* BP in P6<sub>3</sub>mc, No. 186, silicon-for-boron substitution, in the growth environment that most promotes this defect: ML-r2SCAN with HSE06 band edges (remark: further charges may be stable) formation energy with Fermi level in mid gap 1.63 eV
* SiO<sub>2</sub>/HfO<sub>2</sub> (amorphous, oxide dipole layer with Eu/Sc = 50/50): ML-r2SCAN (remark: a learned potential made the glass; this method failed a lab check; the HfO2 is largely crystalline) threshold shift -0.275 V
* W3Au on amorphous SiO2: ML-r2SCAN (remark: a learned potential made the glass) unrelaxed work of separation 0.72 J/m²
* In<sub>0.3125</sub>Al<sub>0.6875</sub>As<sub>0.9375</sub>P<sub>0.0625</sub>/ZnTe interface (substrate: InP(001)): ML-HSE06+SOC (remark: this method failed a lab check) electron barrier from the first layer into the second 0.59 eV
* BiBrF<sub>2</sub> in Cmcm, No. 63: ML-HSE06 predicted band gap 3.90 eV
* Ho<sub>2</sub>LaSe<sub>4</sub> in Cmcm, No. 63: ML-r2SCAN shear modulus 32.9 GPa
* non-crystalline Se<sub>57</sub>Ge<sub>29</sub>Te<sub>14</sub>: ML-r2SCAN+rVV10 (remark: a learned potential made the glass) formation energy -0.14 eV/atom
* Br<sub>3</sub>P<sub>7</sub> in Cmmm, No. 65: ML-r2SCAN+rVV10 bulk modulus 18.0 GPa
* As<sub>2</sub>Li<sub>2</sub>MgO<sub>8</sub>Sr in C2/c, No. 15: ML-r2SCAN electron effective mass 0.49 electron masses
* Au in Fm-3m, No. 225, dilute Bi solute: ML-r2SCAN heat of solution from its element 0.75 eV
* Zr6VSn2 in P-62m, (10-10) surface: ML-r2SCAN work function 3.85 eV
* Cd<sub>2</sub>O<sub>8</sub>Sn<sub>3</sub> in C2/m, No. 12: ML-r2SCAN bulk modulus 130 GPa